Estimates for ideal, clean interfaces

| crystal | theory | ideal work of separation (W_sep) [J/m^2] |
|---|---|---|
| hexagonal ZrNi3(0001)/body-centered tetragonal In(101) | surrogate r2SCAN+rVV10 | 2.6 |